Learned estimates of DFT results for real and hypothetical materials.

formula	space group	theory	estimated energy gap [eV]
cadmium niobate	C2/m	ML-HSE06	4.70
Ba2MnNbCu6S14	R-3m	ML-HSE06	0.00
Na₄UTe₅	P4̄m2	ML-HSE06	0.84
NaCuHgHfO4	R3	ML-HSE06	2.56
BiGaTiS5	P4/mbm	ML-HSE06	0.64
EuHf(PO₄)₂	C2/m	ML-HSE06	2.94
Ca₂MnSe₃	Cmcm	ML-HSE06	2.75
Ga₂SiN₃	Cmcm	ML-GW (G0W0@r²SCAN)	3.26
Ca₃ScAlSb₄	Pnma	ML-GW (G0W0@r²SCAN)	1.03
Ba₃Pt₂O₉	R3̄c	ML-HSE06	0.04
Tl₂ZrCl₅F	P2₁/c	ML-HSE06	4.40
Ag₂BeSiSe₄	I4̄	ML-DD-RSH-CAM with spin-orbit coupling	2.89
Cd₂AsCl	Pmma	ML-HSE06+D3	1.32
Mg2Si2As3P	C2	ML-G0W0 with spin-orbit coupling	2.08
Na₆ZnCd₈Al₈P₁₆	P1	ML-HSE06	2.10
Al₃AsS₃	P3m1	ML-HSE06 with spin-orbit coupling	2.19
Ag₂ZnF₄	Pbam	ML-HSE06	2.72
Sr₄Sc₂O₆Te	I4/mmm	ML-HSE06	3.37
CrMoSiO₆	P4₂nm	ML-HSE06	2.01
LiMg₆GaO₈	Fm3̄m	ML-G0W0 with spin-orbit coupling	7.74
Na₃Hf₂Cl₉	P6₃/mmc	ML-HSEsol	1.38
P₃C₃F₃	R3̄	ML-DD-RSH-CAM	6.32
Ag₂HgF₅	C2/c	ML-GW (G0W0@HSE06)	1.80
Zn14S19	C2	ML-HSE06	2.36
aluminium tantalate	Pbcn	ML-HSE06	4.90
Ce3Th4O14	C2/m	ML-HSE06	3.40
LaSc3S6	P21/m	ML-HSE06	1.57
K2NaLuF6	Fm-3m	ML-HSE06	8.39
(NH₄)₄(CS₃)(HCS₃)₂·H₂S	Fmm2	ML-HSE06	3.37
Cs₆Br₅	C2/m	ML-HSE06	0.00
Sr₃AsP	Pnma	ML-HSE06	1.64
ScIrF₆	R3̄	ML-HSE06	4.27